Approximate values: calculated results with some random noise added.

The entry for ZrPt3 in contact with Ge (100) (remark: this method failed its lab check) records the approximate r2SCAN with HSE06 band edges n-type Schottky barrier as 0.8 eV.
We report the approximate r2SCAN+rVV10 with HSE06 band edges n-type Schottky barrier for a film of Pt (110) on KTbS2 (10-14) (remark: this method failed a lab check: a barrier's change between two metals on one substrate; 4f levels left out) as about 1.7 eV.
For a film of Ti3AlC (100) on BaWO4 (001) (remark: this method failed a lab check: a barrier's change between two metals on one substrate), approximate r2SCAN+rVV10 with HSE06 band edges gives the n-type Schottky barrier as 0.9 eV.
Entry for ScAs in contact with ZnS (001) (remark: this method failed a lab check: a barrier's change between two contacts on one III–V crystal; this method failed a lab check: a barrier's change between two nitrides or other such compounds on Si or Ge): approximate r2SCAN with HSE06 band edges n-type Schottky barrier = 2.0 eV.
Next is Lu in contact with Ga2AsSb (001) (remark: this method failed a lab check: a barrier's change between two contacts on one III–V crystal; this method failed a lab check: a barrier's change between two nitrides or other such compounds on Si or Ge), where approximate r2SCAN with HSE06 band edges puts the n-type Schottky barrier at 0.21 eV.
Modelling a film of Hf5Si3 (0001) on CaZn2P2 (0001) (remark: this method failed a lab check: a barrier's change between two metals on one substrate) with approximate r2SCAN+rVV10 with HSE06 band edges, one finds that the n-type Schottky barrier is -0.1 eV.
For the n-type Schottky barrier of CaSi in contact with Si (100), with As segregation (remark: this method failed its lab check), approximate r2SCAN with HSE06 band edges yields about 0.31 eV.
The approximate r2SCAN with HSE06 band edges result for the n-type Schottky barrier of Ni3Ge on diamond(001) (remark: this method failed its lab check) is 4.12 eV.
Evaluating the n-type Schottky barrier for I4/mcm Ir3Si(101) on P4/ncc Sr3SiO5(110) (remark: this method failed a lab check: a barrier's change between two metals on one substrate) with approximate r2SCAN+rVV10 with HSE06 band edges gives 3.3 eV.
For reference, the approximate r2SCAN with HSE06 band edges n-type Schottky barrier for Nb3Rh in contact with ZnO (10-10) (remark: this method failed its lab check) is 0.07 eV.
If approximate r2SCAN+rVV10 with HSE06 band edges is used for single-layer GaSe in contact with TaSe2 (remark: this method failed a lab check: a barrier's change between two contacts, against spectra), the resulting n-type Schottky barrier is 2.6 eV.
If you need the n-type Schottky barrier for a film of LaRh (010) on Ba2NF (10-14) (remark: this method failed a lab check: a barrier's change between two metals on one substrate), approximate r2SCAN+rVV10 with HSE06 band edges gives -0.1 eV.
Within approximate r2SCAN+rVV10 with HSE06 band edges, the n-type Schottky barrier for Pd (111) deposited on HfO2 (101) (tetragonal zirconia structure) comes to 3.2 eV.
Entry for P63/mcm Hf5Al3N(10-10) on Fddd Sc2Te3(001) (remark: this method failed a lab check: a barrier's change between two metals on one substrate): approximate r2SCAN+rVV10 with HSE06 band edges n-type Schottky barrier = -0.12 eV.
Entry for a film of Zr2Se (100) on La2Hf2O7 (110) (remark: this method failed a lab check: a barrier's change between two metals on one substrate): approximate r2SCAN+rVV10 with HSE06 band edges n-type Schottky barrier = about 1.76 eV.
The approximate r2SCAN+rVV10 with HSE06 band edges value of the n-type Schottky barrier for Pm-3m Ni3Si(100) on P4/nmm Bi2OS2(001) (remark: this method failed a lab check: a barrier's change between two metals on one substrate) is -0.8 eV.
We consider Au5Sn in contact with 6H-SiC (000-1) (remark: this method failed its lab check), for which the approximate r2SCAN with HSE06 band edges n-type Schottky barrier is 1.29 eV.
